Surrogate-model predictions for possibly hypothetical materials (not simulated directly):

We ran ML-r2SCAN+rVV10 shifted to the HSE06 gap on K2InI3 (Immm) and found that its optical anisotropy Δn (589 nm) is 0.104.